Formula	Space group	System	Theory	Remark	Result
CaMoO4 (calcium molybdenum oxide)	I41/a	(100) surface, from the bulk band edges	ML-r2SCAN meta-GGA	-	IP 7.88 eV
Zr3As2Se2	R-3m	-	ML-HSE06+D3	-	estimated band gap E_g 0.00 eV
MgRhPt2	P4/mmm	paired Mg-on-Rh and Rh-on-Mg antisites, charge: 0	ML-r2SCAN meta-GGA	-	E_f (close antisite pair) 0.51 eV
film of Pd(001) on GeO2(110) (rutile type)	-	-	ML-r2SCAN+rVV10	this method failed a lab check	work of separation 1.39 J m⁻²
Be3Ge11Sb2Te8P8	P-1	-	ML-r2SCAN meta-GGA	-	compression modulus 31.6 GPa
KBr(100) with a HfSe2(0001) overlayer	-	-	ML-r2SCAN+rVV10 with HSE06 band edges	-	VBO (film relative to the substrate) 0.76 eV
Cmcm NbB(001) on R-3m GaGeTe(0001)	-	-	ML-r2SCAN+rVV10 with HSE06 band edges	this method failed a lab check	Schottky barrier Φ_n 0.25 eV
amorphous Si15.9Sr10.8Ta10.4O51.6N11.3	-	-	ML-r2SCAN meta-GGA	a learned potential made the glass	formation energy per atom -2.70 eV per atom
BPO4 (boron orthophosphate)	C2221	(011) surface, from the bulk band edges	ML-HSE06 hybrid DFT	-	IP 11.34 eV
La4NiSi5O18	P1	-	ML-r2SCAN meta-GGA	-	formation energy from the elements -3.05 eV per atom
C12H8O2S	Cm	-	ML-r2SCAN, without spin-orbit coupling, over all directions	-	electron effective mass 5.3 m_e
GaAs1−xPx (x = 0.75)/GaP heterostructure on GaSb(110)	-	-	ML-HSE06 with spin–orbit coupling	this method failed a lab check	CBO (second layer relative to the first layer) 0.06 eV
Nb4C3	C2/c	(110) surface	ML-r2SCAN+rVV10	-	surface formation energy 2.99 J m⁻²
amorphous Hf73Al17Si10 oxynitride with 5% N	-	-	ML-r2SCAN+rVV10	a learned potential made the glass	formation energy per atom -3.46 eV per atom
SrS(100) covered by TaB2(10-11)	-	-	ML-r2SCAN+rVV10 with HSE06 band edges	this method failed a lab check	Schottky barrier Φ_n 1.01 eV
KGd2Ti2Si2AgO12	P-1	-	ML-r2SCAN+U	-	estimated band gap E_g 2.70 eV
fresnoite (Ba2TiSi2O8)	-	substitutional Ca impurity at the Ti site, at the chemical potential limit most favorable to the defect	ML-r2SCAN with HSE06 band edges	further charges may be stable	defect formation energy with E_F halfway between the VBM and CBM 1.99 eV
TiCrGaC	P-6m2	-	ML-GGA-PBEsol	-	room-temperature resistivity 40.9 micro-ohm cm
Y3BiO7	Cmcm	(011) surface	ML-r2SCAN+rVV10	-	IP 6.11 eV
Ti45Se16	C2/m	-	ML-r2SCAN meta-GGA	-	plasma energy ħω_p 1.36 eV
Ta4Cr3RuC8	R-3m	-	ML-r2SCAN meta-GGA	-	compression modulus 296 GPa
TiTaCo	I4mm	(116) surface	ML-GGA-PBEsol	-	surface formation energy 2.66 J m⁻²
Zr3Au/Si(111) Schottky junction, with segregated Au	-	-	ML-r2SCAN with HSE06 band edges	this method failed a lab check	Schottky barrier Φ_n 0.31 eV
ScCu2Ga/BAs(001) Schottky junction	-	-	ML-r2SCAN meta-GGA	-	specific interfacial energy 0.26 J m⁻²
Ge/Si1−xGex (x = 0.21875) heterostructure on Si0.625Ge0.375(001)	-	-	ML-HSE06 with spin–orbit coupling	this method failed a lab check	VBO (first layer relative to the second layer) 0.76 eV
Sr4Hf2MnSnSe10	P21/c	-	ML-r2SCAN+rVV10	without LO-TO splitting	highest-frequency Γ mode without LO–TO splitting 237 cm⁻¹
InTaO4 (indium orthotantalate)	Pbcn	Ta vacancy	ML-HSE06 hybrid DFT	further charges may be stable	acceptor ionization energy (1−/0) 1.94 eV
CeTh4O10	R-3m	-	ML-r2SCAN meta-GGA	-	formation energy from the elements -3.92 eV per atom
NaAg3Ge2O6	P6322	-	ML-r2SCAN meta-GGA	without LO-TO splitting	highest-frequency Γ mode without LO–TO splitting 699 cm⁻¹
Ba2ErCu3O7	Pmmm	(101) surface	ML-r2SCAN meta-GGA	-	work function 4.02 eV
Rb2Na4ZnSiAs4	P-1	-	ML-r2SCAN+rVV10	-	estimated band gap E_g 1.16 eV
HgCrSeO6	C2	-	ML-PBE0	without LO-TO splitting	highest-frequency Γ mode without LO–TO splitting 758 cm⁻¹